Q: What does ML-HSE give for N on O's site in Sr7Zr(BO3)6 [R-3] (remark: further charges may be stable)?
A: The (0/+1) thermodynamic transition level above the valence band edge is 0.63 eV.